Surrogate-model predictions

Calculations on Be on the Hf sublattice with one Hf atom in place of a host O atom as its nearest neighbour in monoclinic HfO2 (space group P21/c) with estimated HSE06 yield a binding energy (positive if they attract) (Be_Hf(-2) + Hf_O(+4) → Be_Hf–Hf_O(+2)) of 4.85 eV.